compound, space group, case, method, energy required to interchange two atoms on nearby lattice sites [eV]
Y10NiZn3, "P6_3/mmc, no. 194", "Zn and Ni on each other's sites, charge: 0", ML-r²SCAN, 0.6
V5Fe4Co, "P4/mmm, no. 123", "Co and V on each other's sites, charge: 0", ML-r²SCAN, 0.1